Crystal; Space group; Functional; Shear modulus G [GPa]
Mg3FeAl3Ge2; P-62m; ML-r2SCAN meta-GGA; 46.7